Surrogate-model predictions

Compound	Functional	Remark	Work of separation W_sep [J/m^2]
Si₃Ge(110) [diamond structure (100)] covered by YB₁₂(110)	surrogate r2SCAN+rVV10	this method failed a lab check: work of separation	2.45
IrSi(101) covered by Os(101̄0)	surrogate r2SCAN+rVV10	-	4.55
PtGe(101) covered by Ti(0001)	surrogate r2SCAN+rVV10	-	4.22
Pd(111) covered by Zr₂Si(211)	surrogate r2SCAN+rVV10	-	4.63
Fd-3m PrPt2(110) on Fm-3m LaH2(110)	surrogate r2SCAN+rVV10	-	2.3
Fd-3m LaRu2(100) on F-43m AlAs(110)	surrogate r2SCAN+rVV10	this method failed a lab check: work of separation	2.02
Pm-3m MgAg(100) on P63/mmc Dy(0001)	surrogate r2SCAN+rVV10	-	2.34
TiAl(101) covered by ZrH₂(101)	surrogate r2SCAN+rVV10	-	2.74
Pnma Pd3B(110) on P21/m MoTe2(001)	surrogate r2SCAN+rVV10	-	1.15
LaMg₂(110) covered by Ta₂Ni(110)	surrogate r2SCAN+rVV10	-	3.18
Fm-3m Xe(110) on P42/nmc HfO2(100)	surrogate r2SCAN+rVV10	-	0.24
ZrB₂(101̄1) covered by Ta₂N(0001)	surrogate r2SCAN+rVV10	-	4.78
Im-3m V(110) on Cmcm YGe(111)	surrogate r2SCAN+rVV10	-	3.02
KDyS₂(0001) covered by Ba₂ZnSb₂(110)	surrogate r2SCAN+rVV10	-	0.63
C2/m NbSb2(10-1) on P6/mmm La10Si8O3(10-10)	surrogate r2SCAN+rVV10	-	1.72
Pnma BaCu2S2(101) on P63/mmc YSF(0001)	surrogate r2SCAN+rVV10	-	1.24